Learned estimates of DFT results (not simulated directly).

In<sub>3</sub>SnBr<sub>5</sub> (P2<sub>1</sub>2<sub>1</sub>2<sub>1</sub>, no. 19) by ML-r2SCAN+rVV10 → hole effective mass m<sub>h</sub>* 1.3 m_0
RbNaO (I4/mmm) by ML-r2SCAN meta-GGA → hole effective mass m<sub>h</sub>* 5 m_0
Cs<sub>2</sub>SiTe<sub>3</sub>As<sub>3</sub> (C2/c, no. 15) by ML-HSE06 with spin-orbit coupling where it matters, averaged at 300 K, over all directions → direction-averaged hole mass from HSE06 1.7 m_0
Ti2MoO4(AsO4)2 (Pbcn) by ML-r2SCAN meta-GGA → hole effective mass m<sub>h</sub>* 7 m_0
ZnGaVS4 (Imma) by ML-r2SCAN meta-GGA → hole effective mass m<sub>h</sub>* 2.1 m_0
TlSrMnCl<sub>5</sub> (P2<sub>1</sub>, no. 4) by ML-r2SCAN+U → hole effective mass m<sub>h</sub>* 7 m_0
Mg<sub>2</sub>P<sub>3</sub>Cl (C2/c, no. 15) by ML-r2SCAN meta-GGA → hole effective mass m<sub>h</sub>* 1.0 m_0
TcH<sub>3</sub>In<sub>2</sub>O<sub>2</sub>I<sub>2</sub> (P-1, no. 2) by ML-r2SCAN+rVV10 → hole effective mass m<sub>h</sub>* 1.2 m_0
CaMg<sub>5</sub>Sb<sub>4</sub> (P-3m1, no. 164) by ML-r2SCAN+rVV10 → hole effective mass m<sub>h</sub>* 0.3 m_0
Ca<sub>2</sub>GeSe<sub>4</sub> (P2<sub>1</sub>, no. 4) by ML-r2SCAN+rVV10 → hole effective mass m<sub>h</sub>* 1.0 m_0
Rb<sub>3</sub>U<sub>2</sub>O<sub>5</sub>F<sub>2</sub> (Cmcm, no. 63) by ML-r2SCAN+U → hole effective mass m<sub>h</sub>* 16 m_0
C<sub>2</sub>H<sub>6</sub>K<sub>3</sub>O<sub>8</sub>P (P-1, no. 2) by ML-r2SCAN+rVV10 → hole effective mass m<sub>h</sub>* 26 m_0
Mg<sub>2</sub>MnCo<sub>2</sub>SnO<sub>6</sub> (Pnma, no. 62) by ML-r2SCAN+U → hole effective mass m<sub>h</sub>* 4 m_0
Ti<sub>2</sub>Pd<sub>2</sub>GaBi (I-42d, no. 122) by ML-r2SCAN meta-GGA → hole effective mass m<sub>h</sub>* 1.6 m_0
KTl<sub>3</sub>(SeO<sub>4</sub>)<sub>2</sub> (P-3m1, no. 164) by ML-r2SCAN meta-GGA → hole effective mass m<sub>h</sub>* 2.6 m_0
Sc<sub>7</sub>V<sub>9</sub>O<sub>24</sub> (P1, no. 1) by ML-r2SCAN+U → hole effective mass m<sub>h</sub>* 20 m_0
Ba7Ti3Te3O20 (P-1) by ML-r2SCAN meta-GGA → hole effective mass m<sub>h</sub>* 2.5 m_0
HfZrV<sub>4</sub>O<sub>12</sub> (P-31m, no. 162) by ML-r2SCAN+U → hole effective mass m<sub>h</sub>* 5 m_0
SrTaO2N (P4mm) by ML-r2SCAN meta-GGA → hole effective mass m<sub>h</sub>* 0.8 m_0
Rb2TlCl5 (P-31m) by ML-r2SCAN+rVV10 → hole effective mass m<sub>h</sub>* 4 m_0
AgSnAsS3 (P21/c) by ML-r2SCAN meta-GGA → hole effective mass m<sub>h</sub>* 1.0 m_0
Ac4O2Se3F2 (P-3m1) by ML-r2SCAN meta-GGA → hole effective mass m<sub>h</sub>* 1.6 m_0
TlSc(AsO4)2 (I-4m2) by ML-r2SCAN+rVV10 → hole effective mass m<sub>h</sub>* 2.7 m_0
C16H14N4OS (P-1) by ML-r2SCAN+rVV10 → hole effective mass m<sub>h</sub>* 10 m_0